These calculated values have been blurred a little, so none is exact

rutile tin dioxide (P4_2/mnm, tetragonal), Ta hopping between interstitial positions, triply positive
functional: approximate HSE06
remark: At the lowest form or the saddle a carrier is only weakly bound, and spreads over much of the supercell
E_m in the (0 0 1) plane: 1.8 eV